Machine-learning estimates, not calculations

LuS(100) [Fm-3m] on a PdCu3(111) [Pm-3m] substrate | ML-estimated r2SCAN+rVV10 | work of separation: 2.24 J/m^2
TiAl(101) [P4/mmm] on a BaSnF6(11-20) [R-3] substrate | ML-estimated r2SCAN+rVV10 (remark: this method failed a lab check: work of separation) | work of separation: 1.12 J/m^2